Surrogate-model predictions

Calculations on the MoP2 (111) [Cmc21]/LaCd (110) [Pm-3m] interface with ML-estimated r2SCAN+rVV10 yield an ideal work of separation of 2.46 J/m^2.

With ML-estimated r2SCAN+rVV10, we obtain for the Ru (0001) [P63/mmc]/NaN3 (01-12) [R-3m] interface (remark: this method failed a lab check: work of separation) an ideal work of separation of 0.74 J/m^2.

With ML-estimated r2SCAN+rVV10, we obtain for the MoO3 (100) [Pnma]/BiFeO3 (11-20) [R3c] interface an ideal work of separation of 0.81 J/m^2.

Calculations on F-43m BeTe(110) on Pnma SrSnO3(001) with ML-estimated r2SCAN+rVV10 yield an ideal work of separation of 1.81 J/m^2.

With ML-estimated r2SCAN+rVV10, we obtain for the CaF2 (110) [Fm-3m]/Si (111) [Fd-3m] interface an ideal work of separation of 0.66 J/m^2.

With ML-estimated r2SCAN+rVV10, we obtain for the ThCl4 (001) [I41/amd]/FeSi (100) [P213] interface an ideal work of separation of 0.77 J/m^2.

Calculations on the Ta2Se (001) [P4/nmm]/V2AlC (0001) [P63/mmc] interface with ML-estimated r2SCAN+rVV10 yield an ideal work of separation of 2.32 J/m^2.

Calculations on the InTaO4 (−111) (wolframite structure)/Be (0001) interface with ML-estimated r2SCAN+rVV10 (remark: this method failed a lab check: a work of adhesion's change between two substrates) yield an ideal work of separation of 1.51 J/m^2.